Machine-learning estimates (not calculations).

crystal; symmetry; case; theory; remark; result
In4Ag9F3; Im-3m; -; ML-r²SCAN+rVV10; -; shear modulus μ 23 GPa
Li4SiSeS3; Pnma, No. 62; -; ML-r²SCAN+rVV10; -; estimated bandgap energy 3.5 eV
YCuSnSeS2; Cmcm, No. 63; -; ML-r2SCAN; -; estimated bandgap energy 1.4 eV
monoclinic SrAl4O7 (110)/cubic Si (110), fit 2; -; -; ML-r²SCAN+rVV10; this method failed a lab check; work of separation 1.9 J/m2
barium selenide; Fm-3m, No. 225; promethium at the barium position; ML-r²SCAN+rVV10 with HSE06 band edges; "further charges may be stable; 4f levels left out"; (+1/0) donor level above the valence band 2.8 eV
Zn3Ru; Pnma; Ru and Zn on each other's sites, charge: 0; ML-r2SCAN; -; energy cost of swapping two nearby atoms 0.7 eV
Fe8Co2Pd; C2/m, No. 12; (401)-oriented surface; ML-r2SCAN; -; surface energy γ 2.5 J/m2
La2In2ReN3; P63, No. 173; -; ML-r2SCAN; -; ρ(300 K) 67 uOhm cm
Pr2Ti3GeO11; I41/amd, No. 141; -; ML-r2SCAN; -; average electron effective mass 1.4 m0
amorphous Ge0.58Al0.29In0.13O1.79; -; -; ML-r²SCAN+rVV10; a learned potential made the glass; formation energy per atom -2.1 eV per atom
TiIr2O6; P21/c, No. 14; -; ML-HSE06; -; estimated bandgap energy 0.2 eV
GaSb/InAs0.6875P0.0625Sb0.25 heterostructure (substrate: GaSb(110)); -; -; ML-HSE06 with spin–orbit coupling; this method failed a lab check; conduction-band edge of the second layer above that of the first layer -0.8 eV